ML-r2SCAN meta-GGA predicts that amorphous Hf0.53Zr0.25La0.22Ox (remark: a learned potential made the glass) has a static dielectric constant ε_0 of 21.7.
ML-HSE06 hybrid DFT gives the point defect O_i in Hf2ScTa2InO12 (P42nm) (remark: further charges may be stable) a (0/+1) donor level above the valence band of 0.83 eV.
ML-r2SCAN+rVV10 predicts that amorphous Al75Mg17W8 oxide (remark: a learned potential made the glass) has an energy of formation from the elements of -3.07 eV atom⁻¹.
ML-r2SCAN+rVV10 gives HfSi(210)/AlP(110) (remark: this method failed a lab check) an ideal work of separation (W_sep) of 1.51 J/m^2.
ML-r2SCAN+rVV10 gives amorphous silicon magnesium boron oxynitride (Si0.73Mg0.2B0.07O1.465N0.2) (remark: a learned potential made the glass) a modulus of elasticity in tension of 86 GPa.
ML-r2SCAN+rVV10 gives Fm-3m HoS(100) on I41/amd TiO2(112) (remark: this method failed a lab check) an ideal work of separation (W_sep) of 1.69 J/m^2.
ML-r2SCAN meta-GGA predicts that Y2CoIn (R-3m) has a formation enthalpy of -0.30 eV atom⁻¹.
ML-r2SCAN+rVV10 gives Ba2O(N3)F (R3) an average electron effective mass of 2.25 m₀.